Sr$_{2}$Y$_{4}$Cu$_{2}$Fe$_{2}$O$_{13}$ (C2/c, #15) by ML-r2SCAN+U and HSE06 → high-frequency dielectric constant 4.4
HgMnGa$_{4}$Se$_{8}$ (P$\bar{4}$, #81) by ML-r2SCAN+rVV10 and HSE06 → high-frequency dielectric constant 6.8
Y$_{2}$O$_{2}$(SeO$_{3}$) (P2$_{1}$/c, #14) by ML-r2SCAN → r2SCAN electronic dielectric constant 3.7
KV(MoO$_{4}$)$_{2}$ (R$\bar{3}$, #148) by ML-HSE06 → high-frequency dielectric constant 3.4
Lu3CuO6 (P-1) by ML-HSE06 → high-frequency dielectric constant 4.9
Ca$_{3}$InSe$_{4}$Cl (I4/mcm, #140) by ML-r2SCAN and r2SCAN+rVV10 → high-frequency dielectric constant 5.5
LiB$_{6}$N (Amm2, #38) by ML-r2SCAN → r2SCAN electronic dielectric constant 6.6
Sn(AsO$_{4}$)At (Pnma, #62) by ML-HSE06 → high-frequency dielectric constant 3.9
GdGa$_{3}$Cu$_{6}$Ru$_{2}$O$_{12}$ (C2/c, #15) by ML-r2SCAN → r2SCAN electronic dielectric constant 6.8
MgBeGe$_{2}$P$_{4}$ (Cm, #8) by ML-r2SCAN → r2SCAN electronic dielectric constant 10
Sr3AlN3 (P21/c) by ML-HSE06 → high-frequency dielectric constant 5.2
Y$_{2}$NiTiO$_{6}$ (P2$_{1}$/c, #14) by ML-r2SCAN+U and HSE06 → high-frequency dielectric constant 4.6